About these data: all values are estimated by a machine-learned model of the named method and are neither calculated nor measured. Some random noise has been added.

Within ML-r2SCAN, the interfacial segregation energy for a single Sn atom replacing Si in the interfacial region of Ca5Ge3/Si(110) (remark: an idealized interface) comes to about -0.6 eV.
For a system consisting of an interstitial Nb atom immediately neighbouring a single Cr atom replacing Al in LaAlO3 (R-3c), the ML-HSE06 binding energy (neutral pair relative to its separate neutral parts, positive if bound) is about 1.82 eV.
The energy of segregation (dopant at the optimal interface site minus dopant in the semiconductor) that ML-r2SCAN assigns to an interstitial C atom at the Si(001) face beneath a layer of amorphous La0.8Si0.2O1.6 (remark: an idealized interface; a learned potential made the glass) is about -2.2 eV.
Method: ML-HSE06; property: pair binding energy (neutral charge states, negative if unbound); structure: a single Au atom replacing Si adjacent to the O interstitial in Si; value: about 0.7 eV.
Evaluating the segregation energy for the B_i defect at the boundary between Si(110) and a film of TiAl (remark: an idealized interface) with ML-r2SCAN gives about -3.5 eV.
ML-HSE06 puts the defect-pair binding energy for the Ru interstitial with the Ru-on-Ga substitution as its nearest neighbour in GaAs (remark: all defects neutral) at about 0.9 eV.
The entry for the Al(001)/TiSi2(001) (C49 structure) boundary decorated with 3.2 atoms of Zr per square nanometre (remark: this method has passed no lab check, and failed one on pairs that react) records the ML-r2SCAN+rVV10 work of separation as 2.85 J/m².
Here the pair stabilization energy (energy saved by combining two neutral defects into a neutral complex) for a defect pair in SiGe (F-43m) with substitutional Li on the Ge site next to one Ru atom in an interstitial position is given by ML-HSE06 as 2.6 eV.
ML-HSE06 binding energy (separated minus paired, all defects neutral) for interstitial W adjacent to a single W interstitial in SiGe: 1.10 eV.
We report the ML-r2SCAN+rVV10 separation energy per unit area (after relaxation, impurity kept on the side that minimizes the energy) for TiN(001) in contact with HfSi(111) (FeB structure) across an interface containing 0.09 ML of B (remark: this method has passed no lab check, and failed one on pairs that react) as 2.13 J/m².
